ML estimates for real and hypothetical materials (not calculations)

* junction between β-(Al<sub>x</sub>Ga<sub>1−x</sub>)<sub>2</sub>O<sub>3</sub> (x = 0.375) and β-AlGaO<sub>3</sub> grown on β-Ga<sub>2</sub>O<sub>3</sub>(010): an ML model of a dielectric-dependent hybrid with spin–orbit coupling (remark: this method failed a lab check) ΔE<sub>v</sub> (β-Al<sub>0.75</sub>Ga<sub>1.25</sub>O<sub>3</sub> relative to β-AlGaO<sub>3</sub>) 0.0 eV